Estimated by a model fitted to DFT

According to surrogate r2SCAN+rVV10, Ag (111) deposited on rutile-type SiO2 (100) (remark: this method failed a lab check: a work of adhesion's change between two substrates) has a work of separation of 0.45 J m-2.

According to surrogate r2SCAN+rVV10, AlB2 (0001) (P6/mmm) on Mo3Si (100) (Pm-3n) has a work of separation of 3.7 J m-2.

According to surrogate r2SCAN+rVV10, HfO2 (100) (P42/nmc) on Na3As (0001) (P63/mmc) has a work of separation of 0.77 J m-2.

According to surrogate r2SCAN+rVV10, Rh (111) (Fm-3m) on CdCN2 (01-12) (R-3m) (remark: this method failed a lab check: work of separation) has a work of separation of 1.35 J m-2.